Please note that all values here are machine-learned estimates of the indicated method's results, not actual calculations or measurements. Some random noise has been added.

The estimated DFT-r2SCAN data give the segregation energy (energy change on moving the dopant from inside the semiconductor to its most stable interface site) for the TaB<sub>2</sub>/SiGe (110) heterointerface hosting the Fe_i defect (remark: an idealized interface) as -2.2 eV.
For Cl on Si's site next to interstitial Na in diamond cubic Si (Fd-3m), estimated DFT-HSE06 gives the E_bind (neutral defects, positive = bound) as 1.45 eV.
Property: relaxed separation work; system: Pb (001) bonded to Al-terminated 211 MAX-type Ti<sub>2</sub>AlN (0001) with Mg at a coverage of 0.57 ML in between (remark: not checked against measurements); estimated DFT-r2SCAN value: 0.96 J/m².
At the estimated DFT-HSE06 level, the binding energy of the complex for neutral pair from neutral constituents (isolated defects minus complex) for the Fe–Al complex (Fe_Ge–Al_Ge) in zinc-blende Si0.5Ge0.5 (F-43m, No. 216, ordered arrangement of the alloy atoms) is 0.52 eV.
Going by estimated DFT-HSE06, the binding energy (positive if they attract) (between neutral defects) for a Be–Ni defect pair (Be_Si–Niᵢ) in zinc blende GeSi (an ordered alloy) should be 1.8 eV.
Checked the estimated DFT-r2SCAN relaxed film-substrate work of separation for α-MoB-type WB (112) covered first with 2.6 atoms/nm² of C and then with Cr (110) (remark: not checked against measurements) and got 4.2 J/m².
The estimated DFT-HSE06 data give the binding energy E_b (neutral defects, > 0 is attractive) for the Br-B pair (Br(O)–B(Sn)) in α-SnO as 1.1 eV.
System: Li on Ge's site next to W on Si's site in zinc-blende SiGe (F-43m, an ordered alloy); functional: estimated DFT-HSE06; pair binding energy (neutral pair from neutral constituents, positive if bound): 2.33 eV.
Entry for one B atom in an interstitial position at the SiGe (100) face beneath a layer of Li (bcc) (remark: an idealized interface): estimated DFT-r2SCAN best-site segregation energy = -2.9 eV.
According to estimated r²SCAN+rVV10, the relaxed work of separation for Ca (111) on C-terminated tungsten carbide-type WC (0001) with S at 3/4 monolayer coverage trapped beneath the film (remark: this method has passed no lab check, and failed one on pairs that react) equals 2.4 J/m².
